ML estimates for known or invented materials (not calculations):

formula  symmetry  method  remark  result
rhombohedral K₃SiPbC₃BrO₉  #146  ML-r2SCAN meta-GGA  without LO-TO splitting  highest optical phonon frequency at Γ 1526 1/cm
CaY14HfSrN15  P4mm  ML-r2SCAN+rVV10  -  B_0 157 GPa